## RbNdSe2(10-11) [R-3m]/tin dioxide (100) [P4_2/mnm]
ML-r2SCAN+rVV10 results
remark: this method failed a lab check
work of separation: 0.69 J/m²

## P4H2N5NaO (P2_1/c, no. 14)
ML-HSE results
estimated band gap: 6.00 eV

## P6/mmm BaAg5(0001) on P63/mmc Mg(0001)
ML-r2SCAN+rVV10 results
remark: this method failed a lab check
work of separation: 1.64 J/m²

## Cs3TlCl6 (P21/c)
ML-r2SCAN+rVV10 results
electron effective mass: 1.42 m_e

## a-Pr0.7Zr0.3ON0.43 on top of germanium
ML-r2SCAN with hybrid band edges results
remark: a learned potential made the glass; this method failed a lab check; 4f levels left out
electron barrier: 1.81 eV

## ZrRh3 contact to CdZnTe2(001)
ML-r²SCAN results
interface energy: 0.52 J/m²

## CsPaP2 (R-3m, no. 166), (10-14) surface
ML-r2SCAN+rVV10 results
ionization potential: 3.61 eV

## CaPd3As (Aea2, no. 41), (100) surface
ML-r²SCAN results
surface energy: 1.09 J/m2

## Ca2MnO3 (P-3m1, no. 164)
ML-r2SCAN+U results
formation energy: -2.85 eV/atom

## Cu2CdSiTe4 (I-42m), Al on Si's site, in the growth that favours it most
ML-r2SCAN+rVV10 with HSE06 band edges results
remark: further charges may be stable
formation energy with Fermi level in mid gap: -0.05 eV

## TbMg(100) [Pm-3m] contact on strontium orthotitanate (001) [I4/mmm]
ML-r2SCAN+rVV10 with HSE06 band edges results
remark: this method failed a lab check; 4f levels left out
electron barrier: -0.07 eV

## NaScVF6 (P4_2nm, no. 102), (110) surface, from the bulk band edges
ML-HSE results
ionization potential: 5.19 eV